# A fitted model's guesses for possibly hypothetical materials (not simulated directly)

According to ML-r2SCAN with HSE06 band edges, an Al-for-Mg substitution in Li2MgSi [P-43m] (remark: further charges may be stable) has a trap level E_t − E_v (0/+1) of 0.45 eV. At the ML-r2SCAN on a learned potential's paths level, Zn_i migration in Zn2ZrO4 [P4322] (ion charge: 2, path: the easiest) shows a migration energy ΔE_m of 0.31 eV. According to ML-r2SCAN+U+rVV10, the (210) surface plane of CuHgO2 [P41212] has a γ_surf of 0.94 J m-2. According to ML-DFT (r2SCAN), the (20-25) surface plane of NbMo4 [R-3m] has a WF of 3.86 eV. According to ML-r2SCAN with HSE06's shift, a-Ge–Sb–Se (18 at.% Ge, 19 at.% Sb and 63 at.% Se) (remark: a learned potential made the glass; this method failed a lab check) has an estimated optical band gap E_g from the Tauc plot of 1.63 eV. At the ML-r2SCAN+rVV10 level, Cu(111) on Si-ended RuSi(111) (caesium chloride structure) (remark: this method failed a lab check) shows a reversible work per unit area to separate the interface into two free surfaces of 2.96 J m-2. At the ML-r2SCAN+rVV10 level, Sr3ScAs3 [Pnma] shows a CBM effective mass of 1.10 m_0. At the ML-DFT (r2SCAN) level, LaMg2Sn2 [Immm] shows an ω_p of 3.81 eV.